Rough figures, taken from calculations and perturbed at random

Calculations on B on Si's site next to a vacancy of C in 4H-SiC (P63mc) with approximate HSE06 yield a binding energy (positive if they attract) (B_Si(-1) + v_C(0) → B_Si–v_C(-1)) of 1.13 eV.
With approximate HSE06, we obtain for a F substitutional on O next to a vacancy on the Al sublattice in alpha-Al2O3 (remark: the host may rearrange around F_O–v_Al(+2); the host may rearrange around v_Al(+1); v_Al can rearrange into a lower defect) a binding energy (positive if they attract) (F_O(+1) + v_Al(+1) → F_O–v_Al(+2)) of 0.64 eV.
With approximate HSE06, we obtain for Nb on Hf's site next to a vacancy of Hf in monoclinic HfO2 (P21/c) (remark: the host may rearrange around Nb_Hf–v_Hf(+1); Nb_Hf–v_Hf can rearrange into a lower defect; the host may rearrange around v_Hf(0)) a binding energy (positive if they attract) (Nb_Hf(+1) + v_Hf(0) → Nb_Hf–v_Hf(+1)) of 0.15 eV.
Calculations on a Mg substitutional on Ga next to a Te substitutional on P in zinc-blende GaP with approximate HSE06 yield a binding energy (positive if they attract) (between neutral defects) of 2.59 eV.
Calculations on Na on Cd's site next to Na on Cd's site in zinc-blende CdTe (F-43m) with approximate HSE06 yield a binding energy (positive if they attract) (Fermi level at the conduction band's bottom) of -0.21 eV.
Calculations on a F substitutional on O next to a N substitutional on O in bixbyite Y2O3 with approximate HSE06 yield a binding energy (positive if they attract) (F_O(+1) + N_O(+2) → F_O–N_O(+3)) of -0.62 eV.
Calculations on a C substitutional on N next to Si on the N site in beta-Si3N4 with approximate HSE06 (remark: the host may rearrange around C_N–Si_N(+4); C_N–Si_N(+4) may not be converged) yield a binding energy (positive if they attract) (Fermi level at the valence band's top) of 0.71 eV.
Calculations on a vacancy of Mg next to interstitial H in MgO (Fm-3m) with approximate HSE06 yield a binding energy (positive if they attract) (v_Mg(0) + H_i(+1) → v_Mg–H_i(+1)) of 1.73 eV.
Calculations on a Sn substitutional on Si next to an interstitial Cu atom in low quartz (SiO2) with approximate HSE06 yield a binding energy (positive if they attract) (Sn_Si(0) + Cu_i(+2) → Sn_Si–Cu_i(+2)) of 0.87 eV.
Calculations on a Mg substitutional on Ga next to a Mn substitutional on Ga in α-GaN with approximate HSE06 yield a binding energy (positive if they attract) (between neutral defects) of 1.26 eV.
Calculations on a Li substitutional on Zn next to a N substitutional on Se in cubic ZnSe with approximate HSE06 yield a binding energy (positive if they attract) (Li_Zn(-1) + N_Se(-1) → Li_Zn–N_Se(-2)) of -0.42 eV.
Calculations on a Sr substitutional on La next to an interstitial H atom in hexagonal La2O3 (P-3m1) with approximate HSE06 (remark: the host may rearrange around Sr_La–H_i(+1); the host may rearrange around Sr_La(+1)) yield a binding energy (positive if they attract) (Fermi level at the host's own trapped hole's level) of -0.35 eV.